# Approximate values from a learned model for real and hypothetical materials (not first-principles results)

CsFeGeLiS3 (R3m, No. 160) by ML-hybrid DFT (HSE06) -> high-frequency dielectric constant 5.27
K2PdS2 (P-3m1) by ML-hybrid DFT (HSE06) -> high-frequency dielectric constant 4.72
Am2LiO6Pa (P2_1/c, No. 14) by ML-r²SCAN and HSE06 -> high-frequency dielectric constant 4.42
Ba2ClLu2O6Y (P2_1/m, No. 11) by ML-DFT (r2SCAN) -> high-frequency dielectric constant 3.77
F6KP (Fm-3m, No. 225) by ML-r²SCAN and HSE06 -> high-frequency dielectric constant 1.86
Na2Li6Hf3O14 (P21/m) by ML-DFT (r2SCAN) -> high-frequency dielectric constant 3.17
BaCa2Se3 (P-3m1, No. 164) by ML-hybrid DFT (HSE06) -> high-frequency dielectric constant 4.91
CoF6Rb2 (Fm-3m, No. 225) by ML-r²SCAN+U and HSE06 -> high-frequency dielectric constant 2.18
Sr4MnFe2F16 (P21) by ML-r²SCAN+U and HSE06 -> high-frequency dielectric constant 2.32
BiLi3Se3 (P2_1/c, No. 14) by ML-DFT (r2SCAN) -> electronic dielectric permittivity ε_el (r2SCAN meta-GGA) 6.11
FeHC5O4 (C2/m, No. 12) by ML-r²SCAN+U and HSE06 -> high-frequency dielectric constant 3.58
C8H6F3NO (P-1, No. 2) by ML-hybrid DFT (HSE06) -> high-frequency dielectric constant 2.62